Crystal, Symmetry, Case, Method, Four phonon percent of heat carrying phonons scattering
Ra6Ni5O15, R32, at 300 K, ML-r2SCAN+U, 7.6